Estimates, from a fitted model

# ML-estimated formation enthalpy [eV/atom]
orthorhombic Y₇C₃ (No. 62) = -0.43
Cs₄Na₃La₂AuCl₁₆ = -2.11
Ca₂CsF₁₀PrSr = -4.10
Ba₀.₇₈K₀.₂₂O₂ = -1.96
LuCo₀.₉Ru₀.₁O₂.₉₆₈ = -2.60
Ba₂Ca₅Ge₂TeO₁₄ = -2.77
MnNiF₆ = -2.40
Al₂Fe₃H₁₂ = -0.04
Ta₃Ga = -0.17
Ni₂HgI₆ = -0.31
cubic Eu₂Pd₂O₇ (No. 227) = -1.88
SrH₂WO₅ = -2.15
copper diiodide (CuI₂) = -0.23
PrH3 = -0.60
tetragonal Br₅Sn₃ (No. 140) = -0.84
KNb3CuO9 (Pnc2) = -2.54
Ga₅Rh₂ = -0.51
NeSnIr = -0.35
Be₂P₃O₂F₉ = -2.85
rhombohedral MoI₆ (No. 148) = -0.17
SrH₈Cl₂O₄ = -1.41
Zr₂Nb₄FeMo₆ = -0.11
LaCo2 = -0.10
KInF4 = -2.90
MgHg3 = -0.16
Y₂Pd₇ = -0.79
FeSeO₃ = -1.21
YClO3 = -1.69
La₁₀ErRu₄Au₄ = -0.53
WHg = 0.36
Dy2S3O12 = -2.39
NaSrPO₄ = -3.00